Estimates for ideal, clean interfaces

P6₃/mmc MoTe₂(0001) on top of Fm-3m RbCl(110) by estimated r²SCAN+rVV10 → work of separation 0.2 J/m²
P6₃/mmc Mg(10-11) on top of Pm-3n Nb₃Sn(111) by estimated r²SCAN+rVV10 → work of separation 2.2 J/m²